Estimates, from a fitted model

Columns: ML-estimated band gap [electronvolts]; ML-estimated polycrystalline bulk modulus [GPa]; ML-estimated formation enthalpy [eV/atom]
Zn₀.₈₇Mn₀.₁₃Te | 2.28 47.0 -0.57
GeTe₀.₄Se₀.₆ | 0.68 39.4 -0.24
Rb₀.₈Na₀.₂TbS₂ | 3.65 45.4 -2.12
CuGe₀.₉₈Hf₀.₀₂S₂ | 1.88 68 -0.42
SbSCl | 2.27 24.3 -0.62
Ba0.9Sr0.1F2 | 10.28 58 -4.18
RuSn₂S₂I₃ (Cmcm) | 1.26 23.1 -0.44
Y₂Te₃.₉₉S₀.₀₁O₁₁ | 3.77 56 -2.02